Estimates, from a fitted model

Each compound, then its ML-estimated volume per atom [Å³]
CdH8Sn12Se2N4Cl2: 20.1
SrS2O3: 16.37
V16Al3N2O21: 9.67
TmRb3P2O8: 15.82
TiTl: 19.92
PrS2O: 20.0
TaMnO6: 14.21
PtSO3: 14.88
YAlNa2O4: 13.17
CdNdKTe3 (Cmcm, orthorhombic): 35.1
AlHoSi: 19.31
Al2O7Si2 (C2/m, monoclinic): 10.21
RbTaEuS4: 27.0
ErSr4B3O10: 13.47
Al0.08Cd0.92: 21.4
K3Ca3As4Ga: 28.9
Ag6GeMoO8 (I4_1/amd, tetragonal): 14.41
K3CoCl4.8Br0.2: 27.7
RbHoTe2: 36.5
Yb3O5: 14.02
Nb2Ca2SO10: 12.87
SbCuO3F (P-1): 12.28
COCl: 18.02
Mo4TbNa5S16: 24.1